Estimates only: a machine-learned model predicted what each named method would give, and no value below is a calculation or measurement. Some random noise has been added.

The ML-HSE06 prediction for the neutral-state binding energy of a single Pd interstitial and the Al interstitial side by side in Si is 0.93 eV.
Question: For an interface between LaSi2 (ThSi2 type) and SiGe(110) containing the Al interstitial (remark: an idealized interface), what is the dopant segregation energy (positive if the dopant prefers the semiconductor interior to every interface site) in ML-r2SCAN? Answer: -3.3 eV.
If you need the relaxed film-substrate work of separation for W2C(111) (ζ-Fe2N structure) coated with Tl(0001), with Mn at 11.5 atoms per nm² at the boundary (remark: this method has passed no lab check, and failed one on pairs that react), ML-r2SCAN+rVV10 gives 2.50 J/m².
For a system consisting of Ni occupying one W site in the first coordination shell of a single Mn adatom in monolayer WS2, the ML-HSE06 neutral-state binding energy is 3.72 eV.
Evaluating the bulk-to-interface transfer energy (dopant energy at the best interface site minus that in the semiconductor) for a substitutional C atom at the interface of Si(110) with an overlayer of IrGa (relaxed from COD 1523837) (remark: an idealized interface) with ML-r2SCAN gives about -0.80 eV.
If ML-HSE06 is used for Pd at a site normally held by Ge directly beside Be on a host lattice site in Ge (Fd-3m), the resulting pair dissociation energy (energy needed to split the neutral pair into isolated neutral defects) is about 0.3 eV.
In this work, the overall cluster binding energy (all species neutral, positive when more stable than the fully separated parts) for a vacancy with one Si and one Se on neighbouring lattice sites in germanium at the ML-HSE06 level is about 2.4 eV.
For RuO2(100) (rutile structure) coated with Pt(001), with 2.4e14 Mg atoms per square centimetre at the boundary (remark: this method has passed no lab check, and failed one on pairs that react), ML-r2SCAN+rVV10 gives the relaxed adhesion energy (work per area to split the interface, minimized over which surface keeps the impurity) as about 2.0 J/m2.
The ML-r2SCAN data give the interface segregation energy (lowest-energy interface site minus semiconductor bulk site) for an interface between TaB2 and Si(111) containing interstitial Nb (remark: an idealized interface) as about -2.3 eV.
Going by ML-r2SCAN+rVV10, the work of separation (relaxed separated slabs minus the joined interface, per unit area, with the impurity on its preferred side) for VSi-ended A15-type V3Si(001) covered first with O at a coverage of 0.15 ML and then with Cu(001) (remark: this method has passed no lab check, and failed one on pairs that react) should be 2.9 J/m².
Method: ML-r2SCAN; property: interface segregation energy (referenced to the dopant inside the semiconductor, negative if the best interface site attracts it); structure: Ge on the Si sublattice at the junction of Pt2Si (ThH2 type) and Si(111) (remark: an idealized interface); value: 0.72 eV.
If you need the dopant segregation energy (best interface site relative to the semiconductor interior, negative if the interface is preferred) for the Ge-on-Si substitution at the LaCu2 (relaxed from COD 1524225)/Si(111) interface (remark: an idealized interface), ML-r2SCAN gives -0.19 eV.
